| compound | symmetry | method | ideal PCE at 0.5 μm absorber thickness (direct transitions only) [%] |
|---|---|---|---|
| Ca$_2$MnO$_4$V | P2/m, #10 | ML-r2SCAN+U shifted to the HSE06 gap | 2.0 |